Output of a DFT surrogate for materials that may not exist (not calculations):

With ML-r2SCANh, we obtain for bismuth tantalate (BiTaO₄) in Pnna a static dielectric constant ε0 of 49.1.
With ML-r2SCAN, we obtain for In2 Ni1 in I4/mmm a room-temperature resistivity of 7.4 μΩ·cm.
With ML-r2SCAN, we obtain for Fe₆₄Nb₁₀W₂₆ metallic glass (remark: a learned potential made the glass) a density ρ of 11.44 g/cm^3.
Calculations on an AlAsP (P content 62.5%)/AlAsP (P content 18.75%) heterostructure, strained to In₀.₅Al₀.₅As (001) with ML-HSE06 with spin–orbit coupling (remark: this method failed a lab check) yield an electron barrier from AlAs₀.₃₇₅P₀.₆₂₅ into AlAs₀.₈₁₂₅P₀.₁₈₇₅ of 0.17 eV.
Calculations on amorphous Al59Mg21Si20 oxide with an ML model of a learned potential yield a density ρ of 2.75 g/cm^3.
With ML-r2SCAN+rVV10, we obtain for Ag1 Cs1 Mo1 S4 in P4/n a shear modulus of elasticity of 9.4 GPa.
With ML-PBEsol with spin–orbit coupling, we obtain for Mg2 Pt1 Si2 in I4/mmm a room-temperature resistivity of 21.5 μΩ·cm.
With ML-r2SCAN+rVV10, we obtain for GdTaO₄(001) (P2/c) covered by NbC(100) (Fm-3m) (remark: this method failed a lab check) a work of separation W_sep of 1.27 J/m^2.
Calculations on TiTe in Cmcm with ML-HSE06+D3 yield a predicted Eg of 0.00 eV.
With ML-r2SCAN, we obtain for hafnium tetrafluoride (HfF₄) in P2₁/c a hole mass of 7.0 mₑ.
Calculations on GdB₂ on 3C-SiC(110) with ML-r2SCAN with HSE06 band edges (remark: this method failed a lab check; 4f levels left out) yield an n-type barrier height of 0.68 eV.
Calculations on RbNdS₂(10-14) (R-3m) covered by In₄Te₃(010) (Pnnm) with ML-r2SCAN+rVV10 (remark: this method failed a lab check) yield a work of separation W_sep of 0.32 J/m^2.
With ML-r2SCAN+rVV10, we obtain for Sb2 Sn1 Sr1 in I4/mcm a predicted Eg of 0.00 eV.
With an ML model of a dielectric-dependent hybrid with spin–orbit coupling, we obtain for a Ba₀.₅Pb₀.₅TiO₃/KNbO₃ heterostructure, strained to LaScO₃ (001) (remark: this method failed a lab check) an electron barrier from Ba₀.₅Pb₀.₅TiO₃ into KNbO₃ of -0.33 eV.
With ML-r2SCAN, we obtain for a (10-10)-oriented Bi2 Fe1 Hf6 surface in P-62m a r2SCAN-calculated hydrogen adsorption energy ΔE_H of -1.35 eV.
With ML-r2SCAN+rVV10, we obtain for Cl1 P2 S1 in Pbca a compression modulus of 12.6 GPa.